{"formula": "Ta0.65Ni0.2La0.15 glass", "xc": "ML-r2SCAN", "remark": "a learned potential made the glass", "mass density [g/cm3]": 12.9}
{"formula": "amorphous Sn36Zn34La30 oxide", "xc": "ML-r2SCAN+rVV10", "remark": "a learned potential made the glass", "mass density [g/cm3]": 6.3}